* C12H20N2OSi (P21): ML-r²SCAN+rVV10 hole mass 9.7 m_e
* F8 Sb2 Zn1 (C2/m, monoclinic): ML-r2SCAN hole mass 2.67 m_e
* Br6 K1 Rb4 (P1, triclinic): ML-r²SCAN+rVV10, without spin-orbit coupling, averaged at 300 K, over all directions mean hole mass 10.2 mₑ
* As3 Cu1 P2 Sr2 Zn5 (Cmc21, orthorhombic): ML-r2SCAN hole mass 0.47 m_e
* Na2PuAsTe4 (P2/m): ML-r²SCAN+rVV10 hole mass 1.12 m_e
* LiIn3P2Se2 (P-4m2): ML-HSE06 with spin-orbit coupling where it matters, averaged at 300 K, over all directions mean hole mass in HSE06 0.69 mₑ
* Ag1 F6 Zn1 (P-31c, trigonal): ML-r2SCAN hole mass 3.9 m_e
* C12H16CuN2O8 (P-1, triclinic): ML-r²SCAN+rVV10 hole mass 19.1 m_e
* Ba7 Nb3 O15 (P2/m, monoclinic): ML-r2SCAN hole mass 6.9 m_e
* Ca1 La2 N6 P2 (P-1, triclinic): ML-r2SCAN hole mass 1.27 m_e
* RbKCdCl4 (I4mm): ML-r²SCAN+rVV10 hole mass 1.83 m_e
* scheelite-type lithium yttrium molybdate (I-4, tetragonal): ML-r²SCAN+rVV10, averaged at 300 K mean hole mass 3.4 mₑ